Output of a DFT surrogate for possibly hypothetical materials

When Lu3W on amorphous SiO2 is calculated with ML-r2SCAN (remark: a learned potential made the glass; this method failed a lab check), the effective work function is 3.3 eV.
When MgPd6In5 [#2] is calculated with ML-r2SCAN, the predicted band gap is 0.0 eV.